Estimates from a network trained on simulations for known or invented materials (not first-principles results).

[ML-r²SCAN+rVV10 with HSE06 band edges] cubic AuZn (111)/cubic InSb (111)A interface (remark: this method failed a lab check): hole injection barrier = 0.12 eV
[ML-r²SCAN+rVV10 with HSE06 band edges] Fm-3m Pd(110) on I-4 ZnAl2Se4(001) (remark: this method failed a lab check): hole injection barrier = 1.33 eV
[ML-r²SCAN+rVV10 with HSE06 band edges] hexagonal Pt2Si3 (0001)/trigonal SrZn2P2 (10-11) interface (remark: this method failed a lab check): hole injection barrier = 0.69 eV
[ML-r²SCAN+rVV10 with HSE06 band edges] cubic TbHg (100)/tetragonal Sr2TiO4 (001) interface (remark: this method failed a lab check; 4f levels left out): hole injection barrier = 3.68 eV
[ML-r²SCAN+rVV10 with HSE06 band edges] α-Pt2Si (100)/tetragonal ZnSnP2 (101) interface (remark: this method failed a lab check): hole injection barrier = 0.63 eV
[ML-r²SCAN+rVV10 with HSE06 band edges] Imma BaAg2(112) on P21/m In6S7(001) (remark: this method failed a lab check): hole injection barrier = 0.77 eV
[ML-r²SCAN+rVV10 with HSE06 band edges] P21/m ZrTe3(001) on I-43d Th3P4(100) (remark: this method failed a lab check): hole injection barrier = 0.15 eV
[ML-r²SCAN+rVV10 with HSE06 band edges] hexagonal V2AlC (0001)/Lu2Zr2O7 (100) [Fd-3m] interface (remark: this method failed a lab check): hole injection barrier = 3.73 eV
[ML-r²SCAN+rVV10 with HSE06 band edges] C15 YPt2 (100)/skutterudite IrAs3 (100) interface (remark: this method failed a lab check): hole injection barrier = -0.37 eV
[ML-r²SCAN+rVV10 with HSE06 band edges] tetragonal Ir3Si (101)/hexagonal BaAgSb (0001) interface (remark: this method failed a lab check): hole injection barrier = -0.31 eV
[ML-r²SCAN+rVV10 with HSE06 band edges] I4/mcm Nb5Ge3(110) on Fm-3m CdF2(111), fit 2 (remark: this method failed a lab check): hole injection barrier = 5.08 eV
[ML-r²SCAN+rVV10 with HSE06 band edges] orthorhombic IrGe (101)/cubic AlP (110) interface (remark: this method failed a lab check): hole injection barrier = 1.40 eV
[ML-r²SCAN+rVV10 with HSE06 band edges] tetragonal WB (112)/cubic SrO (100) interface (remark: this method failed a lab check): hole injection barrier = 2.97 eV
[ML-r²SCAN+rVV10 with HSE06 band edges] tetragonal WSi2 (001)/tetragonal Ba2PbO4 (001) interface (remark: this method failed a lab check): hole injection barrier = 2.64 eV
[ML-r²SCAN+rVV10 with HSE06 band edges] tetragonal Sr2Nb5O9 (001)/orthorhombic AlGaN2 (100) [wurtzite (11-20)] interface, fit 3 (remark: this method failed a lab check): hole injection barrier = 2.64 eV
[ML-r²SCAN+rVV10 with HSE06 band edges] Fm-3m La(111) on Pa-3 MgSe2(100) (remark: this method failed a lab check): hole injection barrier = 1.78 eV
[ML-r²SCAN+rVV10 with HSE06 band edges] I41/amd Sn(110) on Fm-3m SrTe(100) (remark: this method failed a lab check): hole injection barrier = 0.97 eV
[ML-r²SCAN+rVV10 with HSE06 band edges] I4/mcm W5Si3(101) on Cmc21 Ca3Ti2O7(100) (remark: this method failed a lab check): hole injection barrier = 3.75 eV
[ML-r²SCAN+rVV10 with HSE06 band edges] P63/mmc Ti2AlC(0001) on P4/nmm SmSF(001) (remark: this method failed a lab check; 4f levels left out): hole injection barrier = 2.42 eV
[ML-r²SCAN+rVV10 with HSE06 band edges] Fm-3m PtIn2(110) on I-42d SiO2(101) (remark: this method failed a lab check): hole injection barrier = 4.53 eV
[ML-r²SCAN+rVV10 with HSE06 band edges] Pu2C3-type Y2C3 (100)/rhombohedral Bi2Te3 (0001) interface (remark: this method failed a lab check): hole injection barrier = 0.98 eV
[ML-r²SCAN+rVV10 with HSE06 band edges] hexagonal Zr (10-10)/tetragonal GeO2 (100) interface (remark: this method failed a lab check): hole injection barrier = 3.92 eV
[ML-r²SCAN+rVV10 with HSE06 band edges] body-centered tetragonal In (101)/monoclinic As2Te3 (001) interface (remark: this method failed a lab check): hole injection barrier = 0.45 eV
[ML-r²SCAN+rVV10 with HSE06 band edges] trigonal ZrTe2 (0001)/rhombohedral GeTe (11-20) interface (remark: this method failed a lab check): hole injection barrier = -0.11 eV